These calculated values have been blurred a little, so none is exact

compound & symmetry & case & functional & remark & result \\
\hline
monoclinic HfO2 & - & Mg in place of one Hf atom beside substitutional La on the Hf sublattice & approximate HSE06 & the host may rearrange around La_Hf–Mg_Hf(0); the host may rearrange around La_Hf–Mg_Hf(-1) & 0/-1 level, VBM-referenced 0.98 eV \\
4H-SiC & - & nearest-neighbour configuration of C occupying one Si site and O occupying one C site & approximate HSE06 & - & transition level above valence band (+1/0) 2.73 eV \\
HfZrO4 & Pc & complex of the W_Hf substitutional defect and Y occupying one Zr site at nearest-neighbour separation, an ordered alloy & approximate HSE06 & - & ε(-2/-3) above the valence band maximum 4.98 eV \\
β-Si3N4 & - & nearest-neighbour configuration of a single H interstitial and the N monovacancy & approximate HSE06 & v_N–H_i(-4) may not be converged; at or just beyond a band edge in HSE06 & E(-3/-4) − E_VBM 5.45 eV \\